Estimated by a model fitted to DFT

| Formula | Space group | Case | Functional | Result |
|---|---|---|---|---|
| SiC | - | interstitial Fe atom, q = +1, 4H | ML-predicted HSE06 | activation energy for migration 2.4 eV |
| α-Al2O3 | R-3c | Al vacancy beside a C atom occupying an O site | ML-predicted HSE06 | energy released by the reaction C_O(+2) + v_Al(-3) → C_O–v_Al(-1) 4.04 eV |
| baddeleyite-type HfO2 | - | pair made of the vanadium interstitial and the H interstitial | ML-predicted hybrid DFT (HSE06) | binding energy (positive if they attract) (H_i(+1) + vanadium_i(+2) → H_i–vanadium_i(+3)) -0.34 eV |